{"formula": "VSn3Mg7LiO16", "sg": "Cm", "xc": "ML-r2SCAN meta-GGA", "ΔH_f [eV atom⁻¹]": -2.51}
{"formula": "CaMgGe", "sg": "Pnma", "case": "interstitial H", "xc": "ML-r²SCAN with HSE06 band edges", "remark": "further charges may be stable", "E(0/1−) - E_VBM [eV]": 0.00}
{"formula": "non-crystalline In0.32Ga0.3Sn0.28Zn0.1O1.59", "xc": "ML-r²SCAN+rVV10", "remark": "a learned potential made the glass", "energy of formation from the elements [eV atom⁻¹]": -1.82}
{"formula": "a-ZrO2–largely disordered SrTa interface", "xc": "ML-r2SCAN meta-GGA", "remark": "a learned potential made the glass", "unrelaxed work of adhesion [J m⁻²]": 3.72}
{"formula": "PtNi6Zn7La5Ba3", "sg": "P3m1", "xc": "ML-r2SCAN meta-GGA", "electrical resistivity at 300 K [μΩ-cm]": 92}
{"formula": "Pb3AuSbS5", "sg": "Cm", "case": "(10-1) surface, from the bulk band edges", "xc": "ML-HSE06 hybrid DFT", "IP [eV]": 5.11}
{"formula": "lead zirconium manganese oxide Pb2ZrMnO6", "sg": "R3m", "xc": "ML-r2SCAN meta-GGA", "electron effective mass [mₑ]": 1.65}
{"formula": "Bi(0001) on CdF2(110) (fluorite structure)", "xc": "ML-r²SCAN+rVV10 with HSE06 band edges", "electron injection barrier [eV]": 1.04}
{"formula": "yttrium gallium silicide Y5GaSi2", "sg": "I4/mcm", "xc": "ML-r2SCAN meta-GGA", "K_0 [GPa]": 66}
{"formula": "KNa5(O2)3", "sg": "Aem2", "case": "K and Na on each other's sites, charge: 0", "xc": "ML-r²SCAN+U", "ΔE for site exchange of a nearby atom pair [eV]": 0.18}
{"formula": "Ti2PoO6", "sg": "C2/c", "case": "(100) slab, from the bulk band edges", "xc": "ML-HSE06 hybrid DFT", "IP [eV]": 6.89}
{"formula": "a-HfSiO4–Hf3W interface, with 7 interfacial O atoms per nm²", "xc": "ML-r2SCAN meta-GGA", "remark": "a learned potential made the glass", "unrelaxed work of adhesion [J m⁻²]": 2.13}